These calculated values have been blurred a little, so none is exact.

Approximate DFT-HSE06 predicts the change in the band discontinuities ΔE$_v$ and ΔE$_c$ (Al$_{0.5}$Ga$_{0.5}$As minus GaAs) for the Al$_{0.5}$Ga$_{0.5}$As/GaAs(001) heterostructure with an interfacial As atom replaced by Bi (areal density 1.56 × 10¹⁴ cm⁻²) to be 0.00 eV.
The approximate DFT-r2SCAN prediction for the change in ΔE$_v$ and ΔE$_c$ (Si$_{0.5}$Ge$_{0.5}$ − Si) of C in place of Ge or Si at the interface of Si0.5Ge0.5 on Si(110) (1.19×10¹⁴ per cm²) (remark: the alloy is an ordered stand-in) is -0.02 eV.
We consider the In$_{0.5}$Al$_{0.5}$As/In$_{0.5}$Ga$_{0.5}$As(001) heterostructure with an interfacial As atom replaced by Sb (areal density 1.44 × 10¹⁴ cm⁻²), for which the approximate DFT-r2SCAN change in the band discontinuities ΔE$_v$ and ΔE$_c$ (In$_{0.5}$Al$_{0.5}$As minus In$_{0.5}$Ga$_{0.5}$As) is 0.00 eV.
If you need the change in the band discontinuities ΔE$_v$ and ΔE$_c$ (In$_{0.25}$Ga$_{0.75}$N minus GaN) for zinc sitting on gallium or indium sites where the In$_{0.25}$Ga$_{0.75}$N layer meets the underlying GaN(0001) (areal density 2.85 × 10¹⁴ cm⁻²), approximate DFT-HSE06 gives about 0.1 eV.
Q: What is the approximate DFT-HSE06 change in the band discontinuities ΔE$_v$ and ΔE$_c$ (InAs minus GaSb) for the InAs/GaSb(001) heterostructure with an interfacial Sb atom replaced by Bi (areal density 1.33 × 10¹⁴ cm⁻²)? A: 0.0 eV.
We consider scandium sitting on gallium or indium sites where the In$_{0.5}$Ga$_{0.5}$P layer meets the underlying GaAs(001) (areal density 1.56 × 10¹⁴ cm⁻²), for which the approximate DFT-HSE06 change in the band discontinuities ΔE$_v$ and ΔE$_c$ (In$_{0.5}$Ga$_{0.5}$P minus GaAs) is about 0.0 eV.
The short answer is that the approximate DFT-r2SCAN change in ΔE$_v$ and ΔE$_c$ (Si$_{0.5}$Ge$_{0.5}$ − Si) for Si$_{0.5}$Ge$_{0.5}$ on (111) Si with Sn substitution for either Ge or Si at the interface (areal density 0.65 × 10¹⁴ cm⁻²) (remark: the alloy is an ordered stand-in) is about 0.0 eV.
As for the hydrogen interstitial at the interface between AlN and the GaN(0001) substrate (areal density 2.85 × 10¹⁴ cm⁻²), the change in the band discontinuities ΔE$_v$ and ΔE$_c$ (AlN minus GaN) with approximate DFT-HSE06 comes out at about -0.20 eV.
The approximate DFT-r2SCAN value of the change in the band discontinuities ΔE$_v$ and ΔE$_c$ (In$_{0.5}$Al$_{0.5}$As minus InP) for Sb in place of As or P at the interface of In0.5Al0.5As on InP(001) (0.72×10¹⁴ per cm²) is 0.0 eV.
Applied to the InAs/GaSb(001) heterostructure with an interfacial Ga atom replaced by Al (areal density 0.66 × 10¹⁴ cm⁻²), approximate DFT-r2SCAN gives the change in the band discontinuities ΔE$_v$ and ΔE$_c$ (InAs minus GaSb) as about 0.01 eV.
The approximate DFT-r2SCAN result for the change in the band discontinuities ΔE$_v$ and ΔE$_c$ (Al$_{0.25}$Ga$_{0.75}$As minus GaAs) of P in place of As at the interface of Al0.25Ga0.75As on GaAs(001) (1.56×10¹⁴ per cm²) is -0.02 eV.
The approximate DFT-r2SCAN data give the change in band offsets (germanium relative to silicon) for the O interstitial at the interface between Ge and the Si(001) substrate (areal density 0.84 × 10¹⁴ cm⁻²) (remark: a nearly equal site gives another shift) as about 0.03 eV.
For a system consisting of the In$_{0.5}$Al$_{0.5}$P/In$_{0.5}$Ga$_{0.5}$P(001) heterostructure with an interfacial P atom replaced by Bi (areal density 1.55 × 10¹⁴ cm⁻²), the approximate DFT-r2SCAN change in the band discontinuities ΔE$_v$ and ΔE$_c$ (In$_{0.5}$Al$_{0.5}$P minus In$_{0.5}$Ga$_{0.5}$P) is about 0.01 eV.
For the Ge/Si(110) heterostructure with an interfacial Ge or Si atom replaced by Pb (areal density 0.8 × 10¹⁴ cm⁻²), the approximate DFT-r2SCAN change in band offsets (germanium relative to silicon) is 0.0 eV.
At the approximate DFT-r2SCAN level, the change in the band discontinuities ΔE$_v$ and ΔE$_c$ (In$_{0.5}$Al$_{0.5}$As minus InP) for scandium sitting on aluminum or indium sites where the In$_{0.5}$Al$_{0.5}$As layer meets the underlying InP(001) (areal density 1.43 × 10¹⁴ cm⁻²) is 0.00 eV.
Note on the Ge/Si(110) heterostructure with an interfacial Ge or Si atom replaced by C (areal density 0.8 × 10¹⁴ cm⁻²): change in band offsets (germanium relative to silicon) with approximate DFT-r2SCAN is -0.01 eV.
Approximate DFT-r2SCAN change in band offsets (germanium relative to silicon) for the Ge/Si(111) heterostructure with an interfacial Ge or Si atom replaced by Pb (areal density 1.95 × 10¹⁴ cm⁻²): -0.01 eV.
